# Neural-network predictions for possibly hypothetical materials (not first-principles results)

GaAs₀.₈₇₅P₀.₁₂₅/Al₀.₆₂₅Ga₀.₃₇₅As heterojunction on a (001) InP substrate; ML-HSE06 + SOC (remark: this method failed a lab check); Ev(first layer) - Ev(second layer): 0.34 eV
In₀.₅Ga₀.₅As₀.₁₈₇₅P₀.₈₁₂₅/GaAs₀.₅Sb₀.₅ heterojunction on a (001) In₀.₃₇₅Al₀.₆₂₅As substrate; ML-HSE06 + SOC (remark: this method failed a lab check); Ev(first layer) - Ev(second layer): -0.69 eV
AlP₀.₈₁₂₅Sb₀.₁₈₇₅/GaAs₀.₈₁₂₅P₀.₁₈₇₅ heterojunction on a (001) In₀.₁₈₇₅Al₀.₈₁₂₅P substrate; ML-HSE06 + SOC (remark: this method failed a lab check); Ev(first layer) - Ev(second layer): -0.40 eV
Al₀.₃₇₅Ga₀.₆₂₅As₀.₁₈₇₅Sb₀.₈₁₂₅/InAs heterojunction on a (110) InAs substrate; ML-HSE06 + SOC (remark: this method failed a lab check); Ev(first layer) - Ev(second layer): 0.40 eV
In₀.₇₅Al₀.₂₅As₀.₉₃₇₅Sb₀.₀₆₂₅/GaAs₀.₈₇₅Sb₀.₁₂₅ heterojunction on a (001) In₀.₃₁₂₅Ga₀.₆₈₇₅Sb substrate; ML-HSE06 + SOC (remark: this method failed a lab check); Ev(first layer) - Ev(second layer): -0.40 eV
In₀.₃₁₂₅Ga₀.₆₈₇₅As₀.₇₅Sb₀.₂₅/AlAs₀.₇₅Sb₀.₂₅ heterojunction on a (001) InP substrate; ML-HSE06 + SOC (remark: this method failed a lab check); Ev(first layer) - Ev(second layer): 0.46 eV
In0.1875Al0.6875Ga0.125N/AlN on GaN(0001); ML-HSE06 + SOC (remark: this method failed a lab check); Ev(first layer) - Ev(second layer): 0.23 eV
ZnSe0.5Te0.5/In0.5Al0.1875Ga0.3125P on GaAs(110); ML-HSE06 + SOC (remark: this method failed a lab check); Ev(first layer) - Ev(second layer): 0.37 eV